Predictions of a model fitted to DFT for known or invented materials.

[ML-DFT-r2SCAN] rhombohedral Ba2IrMnGa6 (R-3m): σ_abs/V for a small spherical nanoparticle in water at λ = 700–1350 nm = 4.9 μm²/μm³
[ML-DFT-r2SCAN] cubic Nd3ZrTiNi6Ge7 (Im-3): −ε_1/ε_2 at 633 nm = 0.0